SrTiTeO6 (space group P312); ML-HSE06; optical dielectric constant 3.48
Nb3Sb(PO4)6 (space group R3); ML-r²SCAN; optical dielectric constant 3.46
GaBP2 (space group P-4m2); ML-r²SCAN; optical dielectric constant 10.0
K3Na3Zr6VSb3Se22 (space group P31c); ML-HSE06; optical dielectric constant 7.32